Machine-learning estimates, not calculations

## α-quartz silicon dioxide [P3_221], Va_Si-Te_O
ML-HSE results
remark: shallow levels aren't counted
trap level Et − Ev (0/1-): 5.14 eV

## 4H-silicon carbide [P6_3mc], Ge_Si-F_Si
ML-predicted HSE results
remark: shallow levels aren't counted
trap level Et − Ev (0/1-): 2.19 eV

## rhombohedral lanthanum aluminum oxide, Cu_i-O_La
surrogate HSE results
remark: shallow levels aren't counted
trap level Et − Ev (3+/2+): 1.56 eV

## Cu2O [Pn-3m], In on Cu's site next to interstitial Mn
ML-predicted HSE results
remark: shallow levels aren't counted
trap level Et − Ev (2+/1+): 0.78 eV